Estimated by a model fitted to DFT

orthorhombic Hf3AlN(021) on top of cubic RbBr(100) by ML-r2SCAN+rVV10 (remark: this method failed a lab check: work of separation) -> work of separation 0.51 J/m²
CsCl-type HoMg(100) on top of tetragonal TiGa3(112) by ML-r2SCAN+rVV10 -> work of separation 2.69 J/m²
Hf(0001) on TaN-ended Ta2N(11−21) (ε-Fe2N structure) by ML-r2SCAN+rVV10 (remark: this method has passed no lab check, and failed one on pairs that react) -> work of separation 4.55 J/m²
hexagonal Mg(0001) on top of monoclinic SrAl4O7(100) by ML-r2SCAN+rVV10 (remark: this method failed a lab check: work of separation) -> work of separation 0.73 J/m²
I4/mmm TiGa3(101) on I4/mmm SrO2(001) by ML-r2SCAN+rVV10 (remark: this method failed a lab check: work of separation) -> work of separation 4.17 J/m²
inverse perovskite Ti3AlN(110) on top of AlB2-type YbSi2(11-21) by ML-r2SCAN+rVV10 -> work of separation 3.85 J/m²
hexagonal Zr(0001) on top of B1 LiH(100) by ML-r2SCAN+rVV10 (remark: this method failed a lab check: work of separation) -> work of separation 1.22 J/m²
NiAl(110) on corundum-structured Ga2O3(0001) by ML-r2SCAN+rVV10 (remark: this method failed a lab check: a work of adhesion's change between two substrates) -> work of separation 1.44 J/m²
rhombohedral Zr3O(0001) on top of L12 TmIn3(111) by ML-r2SCAN+rVV10 -> work of separation 3.02 J/m²
Ccce AuSn4(010) on Fm-3m SrTe(100) by ML-r2SCAN+rVV10 (remark: this method failed a lab check: work of separation) -> work of separation 0.48 J/m²
P63/mmc CaIn2P2(0001) on P63/mmc Al5C3N(0001) by ML-r2SCAN+rVV10 -> work of separation 0.83 J/m²
orthorhombic IrGe(011) on top of orthorhombic Ni2Si(100) by ML-r2SCAN+rVV10 -> work of separation 3.1 J/m²
cubic LuRh2(110) on top of orthorhombic CsO(010) by ML-r2SCAN+rVV10 (remark: this method failed a lab check: work of separation) -> work of separation 1.21 J/m²
cubic Ti2C(100) on top of tetragonal TiH2(101) by ML-r2SCAN+rVV10 -> work of separation 2.62 J/m²
orthorhombic PtSi(101) on top of hexagonal Ti2AlC(0001) by ML-r2SCAN+rVV10 -> work of separation 4.51 J/m²
monoclinic ZrTe3(001) on top of orthorhombic RuSb2(010) by ML-r2SCAN+rVV10 (remark: this method failed a lab check: work of separation) -> work of separation 0.53 J/m²